These calculated values have been blurred a little, so none is exact

sapphire (Al₂O₃), N-Y pair (N_{O}–Y_{Al}) by approximate HSE06 => (−/0) level relative to the valence band maximum 3.39 eV